Neural-network predictions for materials that may not exist (not first-principles results).

K2AgRh3F12 (R-3m); ML-HSE06 hybrid DFT; estimated band-gap energy: 3.17 eV
TiCa$_{6}$O$_{8}$ (Fm$\bar{3}$m); ML-DD-r2SCANH; estimated band-gap energy: 6.57 eV
InLa$_{7}$O$_{12}$ (P3m1); ML-HSE06 hybrid DFT; estimated band-gap energy: 4.36 eV
Lu$_{2}$Tm$_{2}$YAcLi$_{6}$S$_{12}$ (C2/m); ML-HSE06 hybrid DFT (remark: 4f levels left out); estimated band-gap energy: 3.01 eV
GaAgSeS (Cc); ML-GW (G₀W₀@r2SCAN); estimated band-gap energy: 1.93 eV
CsLiHfTe3 (Cmcm); ML-HSE06 hybrid DFT; estimated band-gap energy: 0.85 eV
KBeGaAs (P21/m); ML-HSE06 hybrid DFT; estimated band-gap energy: 0.00 eV
Al$_{3}$RbCs$_{2}$F$_{12}$ (R$\bar{3}$m); ML-HSE06 hybrid DFT; estimated band-gap energy: 9.32 eV
Ca2VO3(AsO4) (Cm); ML-HSE06 hybrid DFT; estimated band-gap energy: 5.14 eV
HfCaRbF$_{7}$ (Cmcm); ML-DD-RSH-CAM with spin-orbit coupling; estimated band-gap energy: 11.26 eV
Bi$_{2}$SbOsSe$_{4}$ (C2); an ML model of an optimally tuned hybrid with spin-orbit coupling; estimated band-gap energy: 0.46 eV
Mn$_{2}$As$_{2}$SeS (Imm2); ML-HSE06 hybrid DFT; estimated band-gap energy: 0.00 eV